Properties predicted by machine learning (not simulated directly)

Compound, Space group, Case, Functional, Remark, Result
ordered W₀.₅Mo₀.₅Te₂, Pmmn, interstitial H atom (Hᵢ), "an ML model of the study of a defect (r²SCAN, against HSE06's band edges)", further charges may be stable, "defect's formation energy in mid-gap, under the growth that favours it 1.31 eV"
ZrAuIn, F4̄3m, "B at the In position (B_In), under the most favorable growth conditions for the defect", ML-r²SCAN with HSE06 band edges, further charges may be stable, formation energy with Fermi level in mid gap 4.08 eV
CuAlSeS, I2₁2₁2₁, "As at the Se position (As_Se), under the most favorable growth conditions for the defect", ML-r²SCAN with HSE06 band edges, further charges may be stable, formation energy with Fermi level in mid gap 0.61 eV
SrCuTeF, P4/nmm, "interstitial H atom (Hᵢ), under the most favorable growth conditions for the defect", ML-r²SCAN with HSE06 band edges, further charges may be stable, formation energy with Fermi level in mid gap 1.78 eV